Neural-network predictions for possibly hypothetical materials:

ML-HSE06 gives vanadium substituting for Mg in trigonal BaMg2Sb2 (P-3m1) (remark: further charges may be stable) a (+/0) donor level below the conduction band of 0.97 eV.
ML-r2SCAN predicts that tetragonal TaPd9Sb2 (P4/mmm) has a DOS at EF with SOC of 0.609 per eV per atom.
ML-r2SCAN+rVV10 gives monoclinic C15H17CuN5O (P21) a VB1–VB2 splitting in the spin channel of the VBM of 0.014 eV.
ML-r2SCAN+rVV10 gives ZrO2-terminated BaZrO3 (001) (cubic perovskite type) with a NiAl (110) overlayer (remark: this method failed a lab check) a work of adhesion (capped at twice the metal surface energy) of 1.22 J m-2.
ML-r2SCAN predicts that tetragonal LaRhV3 (I4mm) has a CIELAB lightness of 80.3.
ML-r2SCAN+rVV10 predicts that K2O2 (Immm) has an average phonon frequency ⟨ω⟩ of 238 1/cm.
ML-r2SCAN gives orthorhombic CH4N2O (Pnma) a r2SCAN band gap without spin-orbit coupling of 5.63 eV.
ML-r2SCAN+U and HSE06 gives monoclinic La2CuNiO5 (C2/m) a ν of the strongest IR band of 319 1/cm.